Estimated by a model fitted to DFT

estimated r2SCAN+rVV10 run on Ccce AuSn4(010) on P4/nmm Ta2Se(001) finished: work of separation = 0.48 J/m²
estimated r2SCAN+rVV10 run on lead iodide (0001) on KNdS2(10-11) finished: work of separation = 0.18 J/m²
estimated r2SCAN+rVV10 run on Fm-3m HfN(100) on R-3 BaSnF6(10-10) (remark: this method failed a lab check: work of separation) finished: work of separation = 2.26 J/m²
estimated r2SCAN+rVV10 run on iron(110) on boron phosphide (100) (remark: this method failed a lab check: work of separation) finished: work of separation = 3.8 J/m²